| compound | symmetry | case | theory | remark | result |
|---|---|---|---|---|---|
| InGaAs (68.75% In)/AlGaSb (18.75% Al) heterojunction, (001) orientation, at the in-plane lattice constant of In0.8125Al0.1875P | - | - | ML-HSE06+SOC | this method failed a lab check | conduction band discontinuity ΔE_c (positive if higher in Al0.1875Ga0.8125Sb) 0.90 eV |
| Sn3NiGa3YDy | P2/m | - | ML-r²SCAN | - | incompressibility 77 GPa |
| La2MgO4 | Fd-3m | - | ML-r²SCAN+rVV10, quasi-harmonic to first order | - | direction-averaged linear expansion coefficient α_L(300 K) computed with the r2SCAN functional 8.6 10⁻⁶/K |
| Zr3CaP4 | R-3m | - | ML-r²SCAN | - | shear modulus 70 GPa |
| NbAlSrCaO6 | F-43m | - | ML-r²SCAN, quasi-harmonic to first order | - | direction-averaged linear expansion coefficient α_L(300 K) computed with the r2SCAN functional 9.0 10⁻⁶/K |
| WTaK2O6 | Fm-3m | - | ML-r²SCAN | - | incompressibility 218 GPa |
| MgCdHg2S2O2 | P21 | at 300 K | ML-r²SCAN | - | monoisotopic lattice thermal conductivity 0.84 W m⁻¹ K⁻¹ |
| CeO2 (110) surface | Fm-3m | from the bulk band edges | ML-r²SCAN | - | valence band maximum below the vacuum level 5.72 eV |